Calculated results with some random noise added

| Formula | Space group | System | Method | Remark | Binding energy (positive if they attract) (C_Al(-3) + La_Al(0) → C_Al–La_Al(-3)) [eV] |
|---|---|---|---|---|---|
| alpha-aluminium oxide | R-3c | lanthanum-carbon pair (La_Al–C_Al) | approximate HSE06 | C_Al–La_Al(-3) has rearranged away from the named sites; the host may rearrange around C_Al(-3) | 1.08 |